Estimated by a model fitted to DFT

According to ML-r2SCAN+rVV10, hexagonal Mo2GaC(0001) on cubic GaAs(111)B (remark: this method failed a lab check: work of separation) has an interface separation energy of 3.5 J m-2.

According to ML-r2SCAN+rVV10, P63/mmc MoSe2(0001) on I-42d AgGaS2(101) has an interface separation energy of 0.3 J m-2.